Rough figures, taken from calculations and perturbed at random

approximate HSE06 run on zinc-blende InP, Mg_In-P_In complex finished: binding energy when E_F lies at mid-gap = 0.41 eV
approximate HSE06 run on θ-Al2O3 (C2/m), hafnium at an aluminum site next to a missing oxygen atom (remark: Hf_Al–v_O(+3) has rearranged away from the named sites) finished: fixed-charge binding energy for Hf_Al(+1) + v_O(+2) → Hf_Al–v_O(+3) = -0.95 eV
approximate HSE06 run on polar orthorhombic HfO2, one Si atom in place of a host Hf atom next to Ta at a site normally held by Hf (remark: some electrons of Si_Hf–Ta_Hf(-4) may be the host's own; some electrons of Si_Hf–Ta_Hf(-6) may be the host's own; Si_Hf–Ta_Hf(-6) may not be converged; the host may rearrange around Si_Hf–Ta_Hf(-6); the host may rearrange around Si_Hf–Ta_Hf(-4)) finished: -4/-6 ionization level above the VBM = 5.79 eV
approximate HSE06 run on silicon, S on Si's site next to Sn on Si's site finished: ε(+1/0) referenced to the valence band edge = 0.46 eV
approximate HSE06 run on 2H-WSe2, nitrogen substituting for selenium paired with niobium at a tungsten site finished: binding energy (positive if they attract) (N_Se(-1) + Nb_W(-1) → N_Se–Nb_W(-2)) = -0.28 eV
approximate HSE06 run on Hf0.5Zr0.5O2 in hafnia's polar orthorhombic form, with Hf and Zr in alternate (001) planes, Si at a Hf site next to a Ta atom occupying a Hf site finished: location of ε(+2/+1) above the valence band edge = 0.75 eV
approximate HSE06 run on wurtzite AlN (P63mc), C on N's site next to Si on Al's site finished: fixed-charge binding energy for C_N(-1) + Si_Al(+1) → C_N–Si_Al(0) = 1.25 eV
approximate HSE06 run on zircon (ZrSiO4), Y on Zr's site next to Y on Zr's site finished: complex binding energy, Y_Zr(-1) + Y_Zr(-1) → Y_Zr–Y_Zr(-2) = 0.14 eV